These calculated values have been blurred a little, so none is exact.

Based on approximate DFT (r2SCAN), the ΔE_m ([0 1 0] direction) for Br migration by the interstitial mechanism in Al2O3 (C2/m, θ-phase, charge -1) (remark: In r2SCAN a form with the displaced host atom further from the guest, or the host further rearranged, lies up to 0.5 eV below the lowest compact form) is estimated at about 1.83 eV.
Checked the approximate hybrid DFT (HSE06) (3+/+) charge transition level above the VBM for the Ga_Cd–V_Te pair in CdTe and got 0.7 eV.
For CoNi on amorphous HfSiO4 (remark: a learned potential made the glass), the work of separation with slabs frozen at the interface geometry expected from approximate DFT (r2SCAN) is 1.2 J/m².
Entry for the junction between the InAs layer and the underlying (001)-oriented GaSb: approximate hybrid DFT (HSE06) CBO (InAs − GaSb) = about -0.9 eV.
In the approximate DFT (r2SCAN) description of Si0.75Ge0.25 on (001) Si with Mg substitution for either Ge or Si at the interface (1.69×10¹⁴ cm⁻²) (remark: the alloy is an ordered stand-in), the relative energy E_rel on an interior Si lattice site (main interface site taken as zero) is 0.2 eV.
The approximate hybrid DFT (HSE06) result for the pair binding energy (neutral pair from neutral constituents, > 0 is attractive) of the C_As–Zn_Ga pair in CuAu-I ordered In0.5Ga0.5As (P-4m2, ordered mixed crystal) is about -0.35 eV.
Next is Sc substituting for Al or Ga at the Al0.5Ga0.5As/GaAs(001) interface (1.56×10¹⁴ cm⁻²), where approximate hybrid DFT (HSE06) puts the dopant energy in bulk Al0.5Ga0.5As relative to bulk GaAs at about -0.2 eV.
In this work, the pair binding energy (neutral pair from neutral constituents, > 0 is attractive) for the Zr_Si–Na_i pair in low quartz (SiO2) at the approximate hybrid DFT (HSE06) level is 1.24 eV.
